Estimates for ideal, clean interfaces

Pnna SnWO4(010) on F-43m AlAs(110) was studied in estimated r²SCAN+rVV10, where its work of separation per unit area equals 0.4 J m-2.